Surrogate-model predictions

Q: What does ML-HSE06 give for the H_i defect and the Cr_i defect on neighbouring sites in monoclinic HfO2?
A: The binding energy (positive if they attract) (Fermi level at mid-gap) is -0.1 eV.

Task: estimate the ML-predicted HSE06 result for interstitial In, q = +1 in 4H-SiC.
Answer: migration barrier 2.28 eV